# Approximate values from a learned model for materials that may not exist

Crystal & Space group & System & Functional & HSE06 ΔE$_{ads}$(O) [eV] \\
\hline
AlCaP & Pnma & (112) facet & an ML model of the study of adsorption in HSE06 (starting from r2SCAN's structures) & -2.1 \\